ML estimates for real and hypothetical materials

ML-r2SCAN+rVV10 gives CuAu(101) on CaO(110) (rock salt structure) (remark: this method failed a lab check) a work of separation of 1.38 J/m2.